Estimated by a model fitted to DFT

Crystal  Space group  System  Functional  Remark  Result
hafnon (HfSiO4)  -  complex formed by interstitial Be and a P substitutional on Si  surrogate HSE06  shallow levels aren't counted  transition level above valence band (+1/-1) 5.43 eV
ferroelectric orthorhombic HfO2  -  complex formed by a Te substitutional on O and a F substitutional on O  ML-estimated HSE06  shallow levels aren't counted  transition level above valence band (+1/-1) 5.21 eV
Ga1 In1 O4 Zn1  P2/m  complex formed by a Sr substitutional on Zn and a B substitutional on In, an ordered alloy  ML-HSE06  shallow levels aren't counted  transition level above valence band (+1/0) 0.56 eV
β-Ga2O3  C2/m  Zr on Ga's site next to interstitial Fe  ML-predicted HSE06  shallow levels aren't counted  transition level above valence band (+2/+1) 3.22 eV
β-Si3N4  -  complex formed by a Ge substitutional on Si and a Be substitutional on Si  surrogate HSE06  shallow levels aren't counted  transition level above valence band (0/-1) 0.67 eV
Hf1 O4 Zr1  Pc  complex formed by a Te substitutional on O and an Al substitutional on Hf, an ordered alloy  estimated HSE06  shallow levels aren't counted  transition level above valence band (-1/-3) 5.54 eV
wurtzite GaN  P63mc  interstitial Ga next to interstitial Li  estimated HSE06  shallow levels aren't counted  transition level above valence band (+4/+2) 1.54 eV
bixbyite In2O3  -  complex formed by a Sn substitutional on In and an As substitutional on In  ML-estimated HSE06  shallow levels aren't counted  transition level above valence band (+3/+1) 1.96 eV
C  Fd-3m  complex formed by interstitial Na and substitutional O  ML-estimated HSE06  shallow levels aren't counted  transition level above valence band (+2/+1) 0.49 eV
zinc-blende GaAs  F-43m  Lu on Ga's site next to interstitial Ni  ML-predicted HSE06  shallow levels aren't counted  transition level above valence band (+2/+1) 0.03 eV
alpha-Al2O3  -  complex formed by a Ti substitutional on Al and a Ni substitutional on Al  ML-predicted HSE06  shallow levels aren't counted  transition level above valence band (+1/0) 1.48 eV
4H-SiC  -  complex formed by a vanadium substitutional on Si and a S substitutional on Si  ML-estimated HSE06  shallow levels aren't counted  transition level above valence band (+1/0) 2.21 eV